| Compound | Space group | System | Functional | Remark | Result |
|---|---|---|---|---|---|
| Cu$_5$LaO$_4$ | No. 119 | - | ML-HSE | - | predicted band gap 2.1 eV |
| Li$_3$NO$_4$ | No. 62 | - | ML-r²SCAN | - | G 30 GPa |
| Cs$_2$PtSe$_{16}$ | No. 117 | carriers: both | ML-HSE06 with spin-orbit coupling where it matters, over all directions | - | effective mass of electrons 0.9 m_0 |
| chalcopyrite MgGeP$_2$(001)/cubic GaN(110) interface | - | - | ML-r2SCAN+rVV10 | this method failed a lab check | W$_{sep}$ 1.9 J/m² |
| Tl(0001) on ZnF2(110) (rutile structure) | - | - | ML-r2SCAN+rVV10 with HSE06 band edges | - | Φ$_{Bn}$ 0.6 eV |
| Rb$_3$GeSe$_3$ | No. 15 | - | ML-r2SCAN+rVV10 | - | bulk modulus K 20 GPa |
| (001) La$_6$Co$_5$ surface | No. 71 | - | ML-r²SCAN | - | E$_{vac}$ − E$_F$ 2.4 eV |
| amorphous Zn84Si16 oxide | - | - | ML-r2SCAN+rVV10 | a learned potential made the glass | E 85 GPa |
| LaSc$_3$Fe$_4$Se$_{12}$ | No. 161 | temperature: 300 | ML-r2SCAN+rVV10 | - | average lattice thermal conductivity κ$_L$ at 300 K without isotope scattering (Boltzmann transport equation, r2SCAN) 1.1 W/mK |
| YNiAl4Ge2 | R-3m | Al and Ge on each other's sites, charge: 0 | ML-r²SCAN | - | formation energy of a pair of neighbouring anti-site defects 1.9 eV |
| WRh$_5$Al$_4$ | No. 123 | - | ML-r²SCAN | - | G 127 GPa |
| amorphous Al$_{0.9}$Si$_{0.1}$O$_{1.55}$ on a WS$_2$ monolayer substrate | - | - | ML-r2SCAN with hybrid band edges | a learned potential made the glass; this method failed a lab check | conduction band offset (CBO, Al$_{0.9}$Si$_{0.1}$O$_{1.55}$ minus WS$_2$) 1.8 eV |
| RbCuTe | No. 198 | - | ML-GW (G₀W₀@r2SCAN) | - | predicted band gap 2.0 eV |
| Zr-terminated SrZrO$_3$(101) with a Cr(110) overlayer | - | - | ML-r2SCAN+rVV10 with HSE06 band edges | - | Φ$_{Bn}$ 1.5 eV |
| ordered Sr$_{0.75}$Ca$_{0.25}$Pb$_3$ | No. 72 | - | ML-r²SCAN | - | electrical resistivity at 300 K 81 μΩ-cm |
| LiMgB$_{15}$C$_3$N$_{12}$ | No. 147 | - | ML-r²SCAN | - | average linear thermal expansion coefficient at 300 K 5 ppm/°C |
| PbZr0.25Ti0.75O3/Ba0.5Ca0.5GeO3 on PbSnO3(001) | - | - | an ML model of a dielectric-dependent hybrid + SOC | this method failed a lab check | electron barrier from PbZr$_{0.25}$Ti$_{0.75}$O$_3$ into Ba$_{0.5}$Ca$_{0.5}$GeO$_3$ -1.6 eV |
| Hg$_3$B$_4$H$_6$C$_2$O$_8$ | No. 2 | - | ML-r²SCAN | - | ε$_s$ 6.3 |
| GeSnWF8 | I-4 | - | ML-r2SCAN+U | - | effective mass of electrons 9 m_0 |
| BaAg$_6$F$_8$ | No. 148 | - | ML-r²SCAN | - | clamped-ion dielectric permittivity ε(∞) 3.5 |
| InVO4 | Cmcm | interstitial O, in the growth that favours it most | ML-r2SCAN with HSE06 band edges | further charges may be stable | ΔH$_f$ (E$_F$ = E$_{VBM}$ + E$_g$/2) 2.8 eV |
| Ac$_2$Ti$_2$GeO$_9$ | No. 12 | Vac$_\text{Ge}$ center | ML-r2SCAN with HSE06 band edges | further charges may be stable | acceptor ionization energy (0/-) 1.6 eV |
| Ti$_3$Mn$_2$Si$_2$AgW | No. 62 | - | ML-r²SCAN | - | bulk modulus K 139 GPa |
| TeO$_3$ | No. 167 | Sb$_\text{Te}$ center | ML-r2SCAN with HSE06 band edges | further charges may be stable | acceptor ionization energy (0/-) 1.1 eV |